Estimates from a network trained on simulations for possibly hypothetical materials (not calculations)

Formula; Method; Remark; CBO (second layer − the first layer) [eV]
BaTi₀.₇₅Ge₀.₂₅O₃/BiGaO₃ heterostructure (substrate: Ba₀.₅Pb₀.₅TiO₃(001)); an ML model of a dielectric-dependent hybrid with spin–orbit coupling; this method failed a lab check; 0.66
K₀.₅Na₀.₅TaO₃/SrSnO₃ heterostructure (substrate: BiScO₃(001)); an ML model of a dielectric-dependent hybrid with spin–orbit coupling; this method failed a lab check; 0.04
β-AlGaO3/β-Al1.5In0.25Ga0.25O3 on β-Al1.5In0.25Ga0.25O3(010); an ML model of a dielectric-dependent hybrid with spin–orbit coupling; this method failed a lab check; -0.17
BaHf₀.₅Ti₀.₅O₃/SrZrO₃ heterostructure (substrate: BaHf₀.₅Ti₀.₅O₃(001)); an ML model of a dielectric-dependent hybrid with spin–orbit coupling; this method failed a lab check; 1.28
PbHf0.75Ge0.25O3/LaScO3 on BaTiO3(001); an ML model of a dielectric-dependent hybrid with spin–orbit coupling; this method failed a lab check; 2.35
LaIn₀.₅Y₀.₅O₃/YIn₀.₇₅Lu₀.₂₅O₃ heterostructure (substrate: YScO₃(001)); an ML model of a dielectric-dependent hybrid with spin–orbit coupling; this method failed a lab check; -1.02
K0.5Ag0.5Ta0.75Nb0.25O3/BaZrO3 on PbZrO3(001); an ML model of a dielectric-dependent hybrid with spin–orbit coupling; this method failed a lab check; 1.57
Na₀.₅Ag₀.₅NbO₃/K₀.₅Ag₀.₅NbO₃ heterostructure (substrate: SrZrO₃(001)); an ML model of a dielectric-dependent hybrid with spin–orbit coupling; this method failed a lab check; -0.08